Machine-learning estimates, not calculations

Pm-3m HoTl(100) on P63/mmc Mg(0001)
functional: ML-estimated r²SCAN+rVV10
work of separation: 1.7 J/m2